ML-r²SCAN+rVV10 with HSE06 band edges gives monolayer ZrS2 on Ti3C2Cl2 (remark: this method failed a lab check) an n-type barrier height of 0.25 eV. ML-DFT-HSE06 gives La2TeO6(101) [P21, no. 4] (from the bulk band edges) an E_vac − E_VBM of 7.24 eV. ML-DFT-r2SCAN predicts that the point defect Va_O[0] in K5Mo4AsO16 [P-1, no. 2] (O-rich) has a ΔEf of 3.72 eV. ML-DFT-r2SCAN gives Ca2GeB2O7 [P-421m, no. 113] a predicted band gap of 5.40 eV. ML-r²SCAN+rVV10 predicts that ZnSb(100) (Pbca) with an Al(100) (Fm-3m) overlayer (remark: this method failed a lab check) has an ideal work of separation of 0.98 J/m^2. ML-r²SCAN with HSE06 band edges predicts that the point defect C_P in As2PN3 [R-3m, no. 166] (remark: further charges may be stable) has a (0/−1) acceptor level above the valence band of 0.56 eV. ML-DFT-HSE06 predicts that Ca4UNp3N8 [I4/m, no. 87] has a predicted band gap of 0.25 eV. ML-DFT-r2SCAN gives Sr8Ir2In [C2/m, no. 12] an ωp of 1.92 eV. ML-DFT-HSE06 predicts that Ag2V2O7 [P-1, no. 2] has an ε_inf of 5.92. ML-DFT-r2SCAN predicts that Nb2Te3O14 [P21/c, no. 14] has a bulk elastic modulus of 103 GPa. ML-r²SCAN+rVV10 gives Ag78As18N4 glass (at.%) (remark: a learned potential made the glass) a formation energy per atom of 0.14 eV per atom. ML-DFT-r2SCAN predicts that Nb4GeC2S [P-6m2, no. 187] has an E_form of -0.77 eV per atom. ML-r²SCAN+rVV10 predicts that Ta2O5–SiO2–Nb2O5 glass (30.4 mol% Ta2O5, 55.1 mol% SiO2, 14.5 mol% Nb2O5) (remark: a learned potential made the glass) has a formation energy per atom of -2.96 eV per atom. ML-r²SCAN+rVV10 with HSE06 band edges predicts that Na vacancy in Na2PtS2 [Cmc21] (in the growth that favours it most) (remark: further charges may be stable) has a formation energy ΔEf with the Fermi level at the center of the bandgap of 0.34 eV. ML-r²SCAN+rVV10 gives the (10-11) surface of BiInO [P-3m1] an E_surf of 0.45 J/m^2. ML-r²SCAN+rVV10 with HSE06 band edges gives the interface between Pt(001) and β-YF3-type YF3(001) an n-type barrier height of 5.38 eV. ML-r²SCAN with HSE06 band edges gives N on O's site in BaWO4 [P21/c] (in the growth that favours it most) (remark: further charges may be stable) a formation energy ΔEf with the Fermi level at the center of the bandgap of 2.06 eV. ML-DFT-r2SCAN predicts that the (130) surface of LaTa2N4 [Cmcm] has an energy of fluorine adsorption with the regularized-restored SCAN (r²SCAN) functional of -2.37 eV. ML-r²SCAN+rVV10 with HSE06 band edges gives 1L-BiOBr/Au(110) (remark: this method failed a lab check) an n-type barrier height of -0.28 eV. ML-r²SCAN+rVV10 predicts that amorphous B43Ba35Si22 oxide (remark: a learned potential made the glass) has a formation energy per atom of -2.97 eV per atom. ML-r²SCAN+rVV10 predicts that Sc2Ti5Ga5Bi3S25(110) [P4mm, no. 99] has an E_surf of 0.50 J/m^2. ML-r²SCAN+rVV10 gives the (101) surface of YTl2Sn2 [I4/mmm] an E_surf of 0.55 J/m^2. ML-DFT-r2SCAN predicts that Ba3Na2Sr4B4O20 [P-1, no. 2] has an E_form of -2.38 eV per atom. ML-DFT-r2SCAN predicts that Ta3Gd(PO4)6 [R3, no. 146] (remark: without LO-TO splitting) has a maximum zone-center phonon frequency (no LO-TO splitting) of 1284 1/cm.